Predictions of a model fitted to DFT for possibly hypothetical materials.

ML-r2SCAN+U run on FeScIrO6 in P-31c (remark: without LO-TO splitting) finished: highest-frequency Γ mode without LO–TO splitting = 717 1/cm
ML-DFT (r2SCAN) run on CaO2S2U in P63/mmc, hexagonal (remark: without LO-TO splitting) finished: highest-frequency Γ mode without LO–TO splitting = 672 1/cm